Machine-learning estimates for known or invented materials (not first-principles results).

crystal  space group  system  functional  result
CoGe3  I41/acd  one cobalt and one germanium atom with their lattice sites swapped, charge: 0  ML-DFT-r2SCAN  energy to exchange two nearby atoms 2.25 eV
NaCl (110) with a Pt3Sn (111) overlayer  -  -  ML-r²SCAN+rVV10 with HSE06 band edges  electron barrier 3.39 eV
ZnP2  P43212  -  ML-DFT-r2SCAN  static permittivity 10.0
PtW3O2  Cmcm  -  ML-DFT-r2SCAN  energy of formation -0.90 eV/atom